Estimated by a model fitted to DFT

formula & functional & remark & result \\
\hline
tetragonal Pt$_3$Ge(211) on top of orthorhombic AlInN$_2$(010) [wurtzite (10-10)] & surrogate r²SCAN+rVV10 & this method failed a lab check: work of separation & separation work 2.62 J m⁻² \\
orthorhombic CuTe(001) on top of trigonal Li$_2$ZrF$_6$(20$\bar{2}$1) & surrogate r²SCAN+rVV10 & this method failed a lab check: work of separation & separation work 0.14 J m⁻² \\
cubic LaMg(110) on top of tetragonal TaO$_2$(110) & surrogate r²SCAN+rVV10 & - & separation work 2.13 J m⁻² \\
tetragonal In(101) on top of tetragonal BaTe$_3$(100) & surrogate r²SCAN+rVV10 & this method failed a lab check: work of separation & separation work 0.93 J m⁻² \\
cubic Au(111) on top of cubic LaTe(100) & surrogate r²SCAN+rVV10 & - & separation work 1.83 J m⁻² \\
cubic ScPt$_3$(110) on top of hexagonal Nb$_3$S$_4$(11$\bar{2}$0) & surrogate r²SCAN+rVV10 & - & separation work 2.07 J m⁻² \\
tetragonal Hf$_3$Si$_2$(110) on top of cubic BaTe(100) & surrogate r²SCAN+rVV10 & this method failed a lab check: work of separation & separation work 1.15 J m⁻² \\
tetragonal NbTe$_4$(100) on top of tetragonal Ta$_2$Se(001) & surrogate r²SCAN+rVV10 & - & separation work 0.37 J m⁻² \\
cubic GaP(100) on top of tetragonal Cu$_2$ZnSnS$_4$(001) & surrogate r²SCAN+rVV10 & - & separation work 1.55 J m⁻² \\
cubic La(100) on top of tetragonal HfH$_2$(112) & surrogate r²SCAN+rVV10 & - & separation work 2.24 J m⁻² \\
P6/mmm LaZn5(0001) on Pm-3m NiAl(111) & surrogate r²SCAN+rVV10 & - & separation work 3.23 J m⁻² \\
Cmcm V2B3(111) on Fm-3m BaF2(111) & surrogate r²SCAN+rVV10 & this method failed a lab check: work of separation & separation work 0.75 J m⁻² \\
cubic ZnS(111)A on top of cubic GaP(111)B & surrogate r²SCAN+rVV10 & - & separation work 2.24 J m⁻² \\
La(111) on a Si-terminated Mo$_3$Si(110) (A15 structure) substrate & surrogate r²SCAN+rVV10 & this method has passed no lab check, and failed one on pairs that react & ideal work of separation (W$_{sep}$) 2.88 J m⁻² \\
Be(0001) on a Ta$_3$N$_5$(011) (pseudobrookite structure) substrate & surrogate r²SCAN+rVV10 & this method failed its lab check & ideal work of separation (W$_{sep}$) 1.32 J m⁻² \\
tetragonal TiSb$_2$(101) on top of hexagonal Mg(10$\bar{1}$0) & surrogate r²SCAN+rVV10 & - & separation work 1.37 J m⁻² \\
TaN(11$\bar{2}$0) (P$\bar{6}$2m) on top of cubic HoS(100) & surrogate r²SCAN+rVV10 & - & separation work 1.9 J m⁻² \\
Pmmn Cu3Ge(001) on I-42d SiO2(101) & surrogate r²SCAN+rVV10 & this method failed a lab check: work of separation & separation work 1.64 J m⁻² \\
cubic CoAl(100) on top of tetragonal TaMoN(001) & surrogate r²SCAN+rVV10 & - & separation work 3.65 J m⁻² \\
orthorhombic Hf$_3$AlN(010) on top of cubic YH$_2$(110) & surrogate r²SCAN+rVV10 & - & separation work 1.98 J m⁻² \\
I4/mmm VNi3(001) on C2/m In2Ge2O7(010) & surrogate r²SCAN+rVV10 & this method failed a lab check: work of separation & separation work 2.82 J m⁻² \\
rhombohedral Sb$_2$Te$_3$(0001) on top of tetragonal HfO$_2$(100) & surrogate r²SCAN+rVV10 & - & separation work 0.47 J m⁻² \\
R-3m RbHoS2(0001) on Pm-3m BaSnO3(100) & surrogate r²SCAN+rVV10 & - & separation work 0.52 J m⁻² \\
Pmn21 Cu2CdGeS4(010) on Pnma BiCuS2(001) & surrogate r²SCAN+rVV10 & - & separation work 0.79 J m⁻² \\
cubic CuAu$_3$(110) on top of orthorhombic PdSe$_2$(001) & surrogate r²SCAN+rVV10 & this method failed a lab check: work of separation & separation work 1.17 J m⁻² \\
cubic TiRe(110) on top of TiSi$_2$(021) (Cmcm) & surrogate r²SCAN+rVV10 & - & separation work 4.37 J m⁻² \\
Nb(110) on an AlN(11$\bar{2}$0) (wurtzite structure) substrate & surrogate r²SCAN+rVV10 & this method failed its lab check & ideal work of separation (W$_{sep}$) 2.56 J m⁻² \\
W(110) (Im$\bar{3}$m) on top of tetragonal Hf$_3$Ge(110) & surrogate r²SCAN+rVV10 & - & separation work 5.04 J m⁻² \\
hexagonal Nb$_2$AlC(0001) on top of tetragonal CrO$_2$(110) & surrogate r²SCAN+rVV10 & - & separation work 3.92 J m⁻² \\
trigonal IrGe$_4$(0001) on top of orthorhombic Cu$_3$Sn(021) & surrogate r²SCAN+rVV10 & - & separation work 1.99 J m⁻² \\
tetragonal Ti$_5$Se$_4$(110) on top of cubic CaSe(100) & surrogate r²SCAN+rVV10 & this method failed a lab check: work of separation & separation work 0.46 J m⁻² \\
Mg(0001) on VC(001) (rock salt structure) & surrogate r²SCAN+rVV10 & this method has passed no lab check, and failed one on pairs that react & ideal work of separation (W$_{sep}$) 1.88 J m⁻² \\